Estimated by a model fitted to DFT

Within surrogate r2SCAN+rVV10, Ta2B (001) [I4/mcm] on an Os (0001) [P63/mmc] substrate is found to have a W_sep of 5.87 J m-2.